# Output of a DFT surrogate for possibly hypothetical materials

1. non-crystalline Sr0.53Ti0.47O1.47: ML-r2SCAN+rVV10 (remark: a learned potential made the glass) energy of formation -3.35 eV/atom
2. non-crystalline hafnium silicon aluminum oxynitride (Si/(Hf+Si+Al) = 0.38, Al/(Hf+Si+Al) = 0.12, N/(N+O) = 0.28): ML-r2SCAN+rVV10 (remark: a learned potential made the glass) energy of formation -2.77 eV/atom
3. amorphous La41Zr31Ga28 oxide: ML-r2SCAN+rVV10 (remark: a learned potential made the glass) energy of formation -3.30 eV/atom
4. amorphous Ge61Sb39 oxide: ML-r2SCAN+rVV10 (remark: a learned potential made the glass) energy of formation -1.58 eV/atom
5. non-crystalline Ga0.43Sn0.32In0.25Ox: ML-r2SCAN+rVV10 (remark: a learned potential made the glass) energy of formation -1.86 eV/atom
6. amorphous Al73B23Nb4 oxide: ML-r2SCAN+rVV10 (remark: a learned potential made the glass) energy of formation -3.03 eV/atom
7. amorphous Ta77Zr10Si13: ML-r²SCAN (remark: a learned potential made the glass) energy of formation -0.03 eV/atom
8. non-crystalline Zn0.63Hf0.32Si0.05O1.37: ML-r2SCAN+rVV10 (remark: a learned potential made the glass) energy of formation -2.49 eV/atom